These calculated values have been blurred a little, so none is exact

We ran approximate DFT-HSE06 on the nitrogen–hydrogen complex (N_O–H_i) in α-quartz silicon dioxide (#154) and found that its transition level below conduction band (+1/0) is 6.77 eV. We ran approximate DFT-HSE06 on the lanthanum–vacancy complex (LaHf–VO) in o-hafnium dioxide (#29) and found that its transition level below conduction band (0/-1) is 0.82 eV. We ran approximate DFT-HSE06 on the lanthanum–titanium complex (LaZr–TiZr) in monoclinic zirconium oxide (#14) and found that its transition level below conduction band (0/-1) is 4.34 eV. We ran approximate DFT-HSE06 on the magnesium–vacancy complex (MgIn–VP) in cubic indium(III) phosphide (#216) and found that its transition level below conduction band (+2/0) is 0.41 eV. We ran approximate DFT-HSE06 on the germanium–sulfur complex (GeGa–SN) in wurtzite gallium(III) nitride (remark: at or just beyond a band edge in HSE06) and found that its transition level below conduction band (+2/0) is 0.21 eV. We ran approximate DFT-HSE06 on the oxygen–silicon complex (OP–SiGa) in cubic gallium(III) phosphide and found that its transition level below conduction band (+2/0) is 1.57 eV. We ran approximate DFT-HSE06 on Hf on Al's site next to a vacancy of La in rhombohedral LaAlO3 (R-3c) and found that its transition level below conduction band (-1/-2) is 4.9 eV. When the beryllium–beryllium complex (BeGa–BeGa) in beta-gallia (#12) is calculated with approximate DFT-HSE06 (remark: the host may rearrange around Be_Ga–Be_Ga(+2); the host may rearrange around Be_Ga–Be_Ga(+1)), the transition level below conduction band (+2/+1) is 3.63 eV. We ran approximate DFT-HSE06 on F on O's site next to a vacancy of Ge in α-quartz GeO2 (P3121) (remark: a lower state of F_O–v_Ge(+2) may be missing; F_O–v_Ge(+1) can rearrange into a lower defect; F_O–v_Ge can rearrange into a lower defect) and found that its transition level below conduction band (+2/+1) is 3.88 eV. When the chlorine–hydrogen complex (Cl_O–H_i) in α-aluminium oxide is calculated with approximate DFT-HSE06, the transition level below conduction band (+2/0) is 3.35 eV. We ran approximate DFT-HSE06 on Sc on Mg's site next to Ti on Mg's site in MgO (Fm-3m) and found that its transition level below conduction band (+3/+2) is 3.34 eV. We ran approximate DFT-HSE06 on the nitrogen–vacancy complex (NSe–VSe) in 2H-tungsten diselenide (remark: N_Se–v_Se(-2) has its parts in two layers) and found that its transition level below conduction band (-1/-2) is 0.87 eV.